Estimates for ideal, clean interfaces

We ran ML-predicted r2SCAN+rVV10 on the orthorhombic Zr2Se(010)/α-GaGeTe(0001) interface (remark: this method failed a lab check: work of separation) and found that its work of interfacial separation is 1.32 J m⁻².
When the fcc Cu(111)/orthorhombic Ni3B(001) interface is calculated with ML-predicted r2SCAN+rVV10, the work of interfacial separation is 3.87 J m⁻².
When the bcc Li(100)/trigonal Ti2O(10-10) interface is calculated with ML-predicted r2SCAN+rVV10, the work of interfacial separation is 1.89 J m⁻².
When the B2 TbMg(111)/cubic YNiBi(110) interface is calculated with ML-predicted r2SCAN+rVV10 (remark: this method failed a lab check: work of separation), the work of interfacial separation is 2.07 J m⁻².
We ran ML-predicted r2SCAN+rVV10 on the orthorhombic BaPdS2(110)/rhombohedral AlF3(01-12) interface and found that its work of interfacial separation is 0.33 J m⁻².
When the cubic Laves phase PrPt2(100)/rhombohedral Bi2Te3(0001) interface is calculated with ML-predicted r2SCAN+rVV10 (remark: this method failed a lab check: work of separation), the work of interfacial separation is 1.54 J m⁻².
When the cubic Fe(110)/orthorhombic YFeO3(100) interface is calculated with ML-predicted r2SCAN+rVV10 (remark: this method failed a lab check: work of separation), the work of interfacial separation is 1.81 J m⁻².
We ran ML-predicted r2SCAN+rVV10 on the trirutile Bi2MgO6(100)/tetragonal LiOH(001) interface and found that its work of interfacial separation is 0.34 J m⁻².
We ran ML-predicted r2SCAN+rVV10 on the fcc Au(100)/cubic Ir(110) interface and found that its work of interfacial separation is 3.51 J m⁻².
When the rock-salt NdSb(100)/hexagonal WS2(0001) interface is calculated with ML-predicted r2SCAN+rVV10 (remark: this method failed a lab check: work of separation), the work of interfacial separation is 0.36 J m⁻².
When P-3m1 Ag2F(01-11) on Fd-3m LuRh2(110) is calculated with ML-predicted r2SCAN+rVV10, the work of interfacial separation is 2.89 J m⁻².
When the tetragonal BaNb4O6(100)/spinel ZnCr2O4(100) interface is calculated with ML-predicted r2SCAN+rVV10 (remark: this method failed a lab check: work of separation), the work of interfacial separation is 2.87 J m⁻².
We ran ML-predicted r2SCAN+rVV10 on the cubic Ta3Al2C(110)/hexagonal WC(11-20) interface and found that its work of interfacial separation is 4.62 J m⁻².
When I4/mcm Ta2Ni(110) on Pm-3m AuZn(100) is calculated with ML-predicted r2SCAN+rVV10, the work of interfacial separation is 3.89 J m⁻².
When Al(111) deposited on ZnTiO3(10−14) (ilmenite structure) is calculated with ML-predicted r2SCAN+rVV10 (remark: this method failed a lab check: a work of adhesion's change between two substrates), the work of separation (WoS) is 1.27 J m⁻².
We ran ML-predicted r2SCAN+rVV10 on the bcc W(110)/marcasite-type CuSe2(101) interface and found that its work of interfacial separation is 3.42 J m⁻².
When the hcp Er(0001)/orthorhombic PdSi(111) interface is calculated with ML-predicted r2SCAN+rVV10, the work of interfacial separation is 3.52 J m⁻².
When the B20 PdGa(100)/bcc V(110) interface is calculated with ML-predicted r2SCAN+rVV10, the work of interfacial separation is 3.67 J m⁻².
We ran ML-predicted r2SCAN+rVV10 on Ir(001) deposited on BN(110) (zinc blende structure) (remark: this method failed its lab check) and found that its work of separation (WoS) is 2.48 J m⁻².
When Cu(111) deposited on Ti-terminated Ti2AlN(0001) (211 MAX structure) is calculated with ML-predicted r2SCAN+rVV10 (remark: this method has passed no lab check, and failed one on pairs that react), the work of separation (WoS) is 4.46 J m⁻².
When P-6m2 LiPd(10-10) on C2/m Ni3Sn4(20-1) is calculated with ML-predicted r2SCAN+rVV10, the work of interfacial separation is 2.73 J m⁻².
When Na(110) on LaPO4(001) (monazite structure) is calculated with ML-predicted r2SCAN+rVV10 (remark: this method failed a lab check: a work of adhesion's change between two substrates), the work of separation (WoS) is 0.65 J m⁻².
When P6/mmm YSi2(10-11) on Pm-3m ErMg(100) is calculated with ML-predicted r2SCAN+rVV10, the work of interfacial separation is 2.49 J m⁻².
We ran ML-predicted r2SCAN+rVV10 on the tetragonal Ti5Se4(100)/cubic AlAs(110) interface (remark: this method failed a lab check: work of separation) and found that its work of interfacial separation is 0.39 J m⁻².